Machine-learning estimates, not calculations

litharge-type SnO, Ga in place of one Sn atom next to La on the Sn site by surrogate HSE06 (remark: shallow levels aren't counted) → ε(0/-2) above the valence band maximum 0.6 eV
diamond-cubic Ge, nearest-neighbour pair of one Sr atom in place of a host Ge atom and one Ga atom in place of a host Ge atom by estimated HSE06 → association energy for Ga_Ge(-1) + Sr_Ge(+1) → Ga_Ge–Sr_Ge(0) 0.82 eV
hafnon, HfSiO4, P_O-Na_i complex by estimated HSE06 → binding energy (positive if they attract) (P_O(+7) + Na_i(+1) → P_O–Na_i(+8)) -1.73 eV
wurtzite ZnO, Sc on the Zn sublattice and Cu substituting for Zn on neighbouring sites by surrogate HSE06 → binding energy (positive if they attract) (between neutral defects) 0.4 eV